Machine-learning estimates, not calculations

Formula, Theory, Remark, W_sep [J m-2]
orthorhombic BaPd(010)/TiAl3-type NbGa3(001), ML-predicted r²SCAN+rVV10, -, 1.3
K(110)/LiNbO3(11−20) (lithium niobate type), ML-predicted r²SCAN+rVV10, this method failed a lab check: a work of adhesion's change between two substrates, 0.9
tetragonal MnAl(201)/cubic CaF2(110), ML-predicted r²SCAN+rVV10, this method failed a lab check: work of separation, 0.8
cubic NaF(100)/PbFCl-type LaSF(101), ML-predicted r²SCAN+rVV10, -, 0.3
orthorhombic ScGe2(010)/body-centered cubic V(100), ML-predicted r²SCAN+rVV10, -, 3.9
hexagonal WC(10-11)/trigonal Ta2C(0001), ML-predicted r²SCAN+rVV10, -, 5.7
Fm-3m NaCl(100) on R-3m CdCl2(0001), ML-predicted r²SCAN+rVV10, -, 0.2
fcc Cu(100)/tetragonal SrHCl(001), ML-predicted r²SCAN+rVV10, this method failed a lab check: work of separation, 0.5
R-3m Bi(0001) on Fm-3m NaF(100), ML-predicted r²SCAN+rVV10, this method failed a lab check: work of separation, 0.2
β-Co(111)/high-temperature BaGeO3(001), ML-predicted r²SCAN+rVV10, this method failed a lab check: work of separation, 0.7
Cu3Au-type HfIr3(100)/tetragonal AlGaAs2(112) [zincblende (110)], ML-predicted r²SCAN+rVV10, this method failed a lab check: work of separation, 3.7
t-HfO2(100)/hexagonal ZnO(11-20), ML-predicted r²SCAN+rVV10, -, 1.7